Rough figures, taken from calculations and perturbed at random.

For a system consisting of Zn replacing Al or Ga at the interface of AlN grown on GaN(0001) (sheet concentration of 2.85×10¹⁴ atoms/cm²), the approximate hybrid DFT (HSE06) bulk-to-interface segregation energy ΔE_seg (GaN bulk reference) is about 0.00 eV.
The approximate DFT (r2SCAN) value of the [0 1 0] migration barrier for vacancy-assisted diffusion of substitutional chlorine on oxygen sites in β-gallium oxide (C2/m, q = +1) is about 3.68 eV.
The approximate HSE06+SOC result for the dopant segregation energy referenced to the bulk of sample 15 of silicon contacted by amorphous Ti0.50Si0.50 with the Si atom at site 4 of plane 2 (adjacent to 1 Ti and 4 Si) replaced by As is -0.56 eV.
The approximate DFT (r2SCAN) prediction for the bulk-to-interface segregation energy ΔE_seg (GaP bulk reference) of the Cu interstitial at the interface between GaP and the Si(001) substrate (sheet concentration of 0.84×10¹⁴ atoms/cm²) is -0.78 eV.
We consider substitutional chlorine on the carbon site next to the silicon vacancy in 4H-silicon carbide, for which the approximate hybrid DFT (HSE06) (0/+) charge transition level above the VBM is 1.80 eV.
According to approximate DFT (r2SCAN), the bulk-to-interface segregation energy ΔE_seg (GaP bulk reference) for the Br interstitial at the interface between GaP and the Si(001) substrate (sheet concentration of 1.69×10¹⁴ atoms/cm²) equals -0.38 eV.
